Estimated by a model fitted to DFT

| crystal | space group | system | theory | remark | result |
|---|---|---|---|---|---|
| α-Al2O3 | R-3c | W_Al-Y_Al complex | ML-predicted HSE06 | shallow levels aren't counted | -1/-2 transition level relative to the CBM (downward) 0.87 eV |
| hexagonal La2O3 | - | nearest-neighbor pair of interstitial F and substitutional Zr on the La sublattice | ML-predicted HSE06 | shallow levels aren't counted | +1/0 transition level relative to the CBM (downward) 4.47 eV |
| beta-silicon nitride | P6₃/m, #176 | vanadium interstitial adjacent to an Y dopant on a Si site | surrogate HSE06 | shallow levels aren't counted | (−/2−) level's depth below the conduction band minimum 0.41 eV |
| α-GaN | - | As_N-La_Ga complex | ML-estimated HSE06 | shallow levels aren't counted | depth of the +1/0 level below the CBM 2.43 eV |
| sinoite (Si2N2O) | - | nearest-neighbour configuration of a single Ga atom replacing Si and Ga at a site normally held by N | ML-predicted HSE06 | shallow levels aren't counted | energy of the +1/0 transition below the conduction band bottom 4.59 eV |
| molybdenite (MoS2) | P63/mmc | Be_Mo-Ca_Mo complex | ML-estimated HSE06 | shallow levels aren't counted | charge transition level (-1/-2) below the conduction band minimum 0.71 eV |
| bulk 2H-WS2 | - | nearest-neighbour configuration of the Co_i defect and one La atom in place of a host W atom | ML-predicted HSE06 | shallow levels aren't counted | transition level below conduction band (0/-1) 0.95 eV |
| 4H-SiC | P63mc | Sc on Si's site next to interstitial N | ML-estimated HSE06 | shallow levels aren't counted | ε(+1/0) measured down from the conduction band edge 2.52 eV |